Estimates, from a fitted model

Columns: ML-estimated atomic volume [Å³]; ML-estimated Young modulus [GPa]
GaEuN2: 13.56 195
Cr3Ca6Sr5PN15: 15.08 119
NiH7C6Cs2ClO3: 14.13 20.4
NaInPb2S6: 23.9 45.3
Mo2Mg2CaO9: 13.63 96
O8H4F2I0.95Cl0.05N2: 11.42 21.6
PbZr0.14Te0.28Ti0.28Pd0.3O3: 13.55 117
Sr4HC7I4N11: 18.87 35.2